# Estimates from a network trained on simulations

compound & method & remark & work of separation [J/m²] \\
\hline
Ni2Ge(100) deposited on Cu2ZnSiTe4(110), lattice match 2 & ML-r²SCAN+rVV10 & this method failed a lab check & 1.59 \\
ThRh3(100) deposited on HfN(100) & ML-r²SCAN+rVV10 & this method failed a lab check & 4.24 \\
LiH(100) deposited on Ca2Ge(001) & ML-r²SCAN+rVV10 & this method failed a lab check & 0.55 \\
Ba2In2O5(100) deposited on Ca2SnO4(010), lattice match 2 & ML-r²SCAN+rVV10 & this method failed a lab check & 2.30 \\
Ti(0001) deposited on Cu2SiS3(010) & ML-r²SCAN+rVV10 & this method failed a lab check & 3.19 \\
LaS(100) deposited on YPt3(100) & ML-r²SCAN+rVV10 & this method failed a lab check & 3.09 \\
Ru4Si3(001) deposited on CdTe(110) & ML-r²SCAN+rVV10 & this method failed a lab check & 1.48 \\
P63/mcm Hf5Ge3(10-10) on Fd-3m ZnGa2O4(110) & ML-r²SCAN+rVV10 & this method failed a lab check & 3.55 \\
HfC(100) deposited on ZnO2H2(101) & ML-r²SCAN+rVV10 & this method failed a lab check & 1.30 \\
P43212 ZnP2(001) on P-31m SrSb2O6(11-20), fit 3 & ML-r²SCAN+rVV10 & this method failed a lab check & 1.26 \\
Im-3m Li(110) on P63/mmc WSe2(0001) & ML-r²SCAN+rVV10 & this method failed a lab check & 0.70 \\
ZrB12(100) deposited on Ru(0001) & ML-r²SCAN+rVV10 & this method failed a lab check & 4.64 \\
Al(100) deposited on KLaO2(10-14) & ML-r²SCAN+rVV10 & this method failed a lab check & 0.90 \\
ZnAl2S4(111) deposited on Ba3P2O8(01-15) & ML-r²SCAN+rVV10 & this method failed a lab check & 1.22 \\
Co2FeAl(110) deposited on cubic C(100) & ML-r²SCAN+rVV10 & this method failed a lab check & 4.57 \\
RuAl(100) deposited on Rh(100), lattice match 2 & ML-r²SCAN+rVV10 & this method failed a lab check & 5.72 \\